Properties predicted by machine learning for possibly hypothetical materials (not calculations)

| compound | symmetry | case | functional | result |
|---|---|---|---|---|
| Ge18H18N4O8S2Zn | P-1 | - | ML-r²SCAN+rVV10 | hole mass 3.6 m_e |
| Sr₃CaCo₁₂P₁₂O₄₈ | Imma, no. 74 | - | ML-r²SCAN+U | hole mass 14.0 m_e |
| Cs₂BaCdSb₂ | P1̄, no. 2 | - | ML-r²SCAN+rVV10 | hole mass 1.13 m_e |
| KZnScS3 | Cmcm | - | ML-r²SCAN+rVV10 | hole mass 0.75 m_e |
| Rb9Ca6Np3WSe21 | Cc | - | ML-r²SCAN+rVV10 | hole mass 7.3 m_e |
| Na7SrY2B15O30 | I4mm | - | ML-r²SCAN | hole mass 5.3 m_e |
| Bi₂TeO₆ | P4₂/mnm, no. 136 | - | ML-r²SCAN+U | hole mass 1.37 m_e |
| C₁₂F₁₀Br₂CsN₂O₄ | P1̄, no. 2 | - | ML-r²SCAN+rVV10 | hole mass 8.4 m_e |
| Si₁₆Br₁₁F₃O | P1̄, no. 2 | - | ML-r²SCAN+rVV10 | hole mass 1.49 m_e |
| Si3O3N2 | Cmc21 | - | ML-r²SCAN | hole mass 2.84 m_e |
| C₁₉H₁₄BrNO₅ | P2₁, no. 4 | - | ML-r²SCAN+rVV10 | hole mass 10.8 m_e |
| Ba₄SiB₆As₇ | P1̄, no. 2 | - | ML-r²SCAN | hole mass 1.11 m_e |
| Ge₁₆H₁₅Ta₃OS | P1̄, no. 2 | - | ML-r²SCAN+rVV10 | hole mass 1.48 m_e |
| BaCo₄ScO₇ | P1, no. 1 | - | ML-r²SCAN+U | hole mass 6.5 m_e |
| C₃₂F₂₈Cl₂N₈O₂ | P1̄, no. 2 | - | ML-r²SCAN+rVV10 | hole mass 9.0 m_e |
| CdBeS₂ | Pna2₁, no. 33 | carriers: holes | ML-HSE06 with spin-orbit coupling where it matters, averaged at 300 K | mean hole mass in HSE06 1.05 mₑ |
| C₈H₈N₆NiSe₂ | P2₁/c, no. 14 | - | ML-r²SCAN+rVV10 | hole mass 4.9 m_e |
| K2MgSnSe4 | I-42m | - | ML-r²SCAN+rVV10 | hole mass 1.22 m_e |
| MgNiP2S6 | P21 | - | ML-r²SCAN+rVV10 | hole mass 2.69 m_e |
| MgV₃Si₂O₈ | R3̄m, no. 166 | - | ML-r²SCAN+U | hole mass 7.5 m_e |
| SrLaCdGa₂AgTe₇ | Pc, no. 7 | - | ML-r²SCAN+rVV10 | hole mass 0.71 m_e |
| FrCo(SO₄)₂ | P1̄, no. 2 | - | ML-r²SCAN+U | hole mass 7.8 m_e |
| MgAs₂O₆ | P3̄1m, no. 162 | - | ML-r²SCAN+rVV10, averaged at 300 K | mean hole mass 3.8 mₑ |
| C34H20CaO8 | P-1 | - | ML-r²SCAN+rVV10 | hole mass 12.1 m_e |